Surrogate-model predictions

| Crystal | Theory | Remark | Work of separation [J/m²] |
|---|---|---|---|
| P4/mmm Ba2Nb5O9(001) on P6/mmm TaB2(10-11) | ML-predicted r²SCAN+rVV10 | - | 1.5 |
| P63/mmc Pt2B(0001) on Pnna GeAsSe(001) | ML-predicted r²SCAN+rVV10 | this method failed a lab check: work of separation | 1.2 |
| LuIr2(111)/hexagonal gallium nitride (10-10) interface | ML-predicted r²SCAN+rVV10 | this method failed a lab check: work of separation | 2.8 |
| dysprosium(10-10)/actinium(100) interface | ML-predicted r²SCAN+rVV10 | - | 1.5 |
| Re(0001) on LaAlO3(10−10) (rhombohedral perovskite structure) | ML-predicted r²SCAN+rVV10 | this method failed a lab check: a work of adhesion's change between two substrates | 1.2 |
| hexagonal molybdenum ditelluride (0001)/gold(III) oxide (010) interface | ML-predicted r²SCAN+rVV10 | - | 0.8 |
| Fm-3m LaMg3(111) on Fm-3m LaTe(100) | ML-predicted r²SCAN+rVV10 | - | 1.1 |
| Pm-3m VRh3(100) on Pnma PtSi(100) | ML-predicted r²SCAN+rVV10 | - | 4.2 |